Estimates for ideal, clean interfaces

Within ML-r2SCAN+rVV10, Fd-3m Ti2C(100) on Fm-3m ScSe(100) is found to have a work per unit area to separate the interface into two free surfaces of 1.5 J m⁻².

cubic ZrC(100) deposited on hexagonal Pt₂Ge(101̄0) was studied in ML-r2SCAN+rVV10, where its work per unit area to separate the interface into two free surfaces equals 2.8 J m⁻².

Within ML-r2SCAN+rVV10, bcc Cs(110) deposited on rhombohedral Sr₂NI(0001) (remark: this method failed a lab check: work of separation) is found to have a work per unit area to separate the interface into two free surfaces of 0.4 J m⁻².

Within ML-r2SCAN+rVV10, hexagonal PtSb(101̄1) deposited on zircon-type ZrSiO₄(100) (remark: this method failed a lab check: work of separation) is found to have a work per unit area to separate the interface into two free surfaces of 0.7 J m⁻².

cubic RuAl(100) deposited on cubic GaSb(100) was studied in ML-r2SCAN+rVV10 (remark: this method failed a lab check: work of separation), where its work per unit area to separate the interface into two free surfaces equals 4.1 J m⁻².

Fd-3m LiGa(111) on R-3c Fe2O3(0001) was studied in ML-r2SCAN+rVV10 (remark: this method failed a lab check: work of separation), where its work per unit area to separate the interface into two free surfaces equals 2.4 J m⁻².

hexagonal MnSb(101̄0) deposited on hexagonal Zr₅Si₃(101̄1) was studied in ML-r2SCAN+rVV10, where its work per unit area to separate the interface into two free surfaces equals 2.3 J m⁻².

Fm-3m LaSb(100) on Fd-3m Bi2Ru2O7(100) was studied in ML-r2SCAN+rVV10, where its work per unit area to separate the interface into two free surfaces equals 1.7 J m⁻².

Within ML-r2SCAN+rVV10, P4/mbm Nb3B2(100) on Fm-3m NbC(100) is found to have a work per unit area to separate the interface into two free surfaces of 4.2 J m⁻².

tetragonal Sr₂Nb₅O₉(001) deposited on cubic Co₂MnSi(110) was studied in ML-r2SCAN+rVV10, where its work per unit area to separate the interface into two free surfaces equals 1.7 J m⁻².

I41md TaAs(103) on Pm-3m PbTiO3(110) was studied in ML-r2SCAN+rVV10 (remark: this method failed a lab check: work of separation), where its work per unit area to separate the interface into two free surfaces equals 1 J m⁻².

Within ML-r2SCAN+rVV10, fcc Ni(111) deposited on cubic LaPb₃(110) is found to have a work per unit area to separate the interface into two free surfaces of 2.4 J m⁻².